- monoclinic MgSiAsP [No. 9], H_i, in the growth that favours it most: ML-r2SCAN with HSE06 band edges (remark: further charges may be stable) ΔHf (EF = E_VBM + Eg/2) 1.47 eV
- tetragonal Mg2HgCdSe4 [No. 121], F_Se, in the growth that favours it most: ML-r2SCAN+rVV10 with HSE06 band edges (remark: further charges may be stable) ΔHf (EF = E_VBM + Eg/2) 1.35 eV
- monoclinic TiS3 (titanium trisulfide) [No. 11], As_S, in the growth that favours it most: ML-r2SCAN+rVV10 with HSE06 band edges (remark: further charges may be stable) ΔHf (EF = E_VBM + Eg/2) 1.78 eV
- SrB2O4 [Pbcn], Ge on B's site, in the growth that favours it most: ML-r2SCAN with HSE06 band edges (remark: further charges may be stable) ΔHf (EF = E_VBM + Eg/2) 1.96 eV